Properties predicted by machine learning (not calculations)

Calculations on AgVF4 (silver vanadium fluoride) (space group I41md, no. 109) (at 300 K) with ML-r²SCAN+U yield an isotopically pure lattice thermal conductivity of 1.40 W/(m K).
With ML-r2SCAN, we obtain for a (010) slab of Ga2O3 (gallium oxide) (space group Aea2, no. 41) an ionization potential of 7.62 eV.